Calculated results with some random noise added

We ran approximate HSE06 on the +1 state of Cl(i) in InGaAs2 (P-4m2) (ordered zinc-blende) and found that its activation energy for migration (within the (0 0 1) plane) is 0.39 eV.
We ran approximate r2SCAN on interstitially diffusing Sn [0] in Sc2O3 (Ia-3) (bixbyite) and found that its migration barrier (in all three dimensions) is 2.77 eV.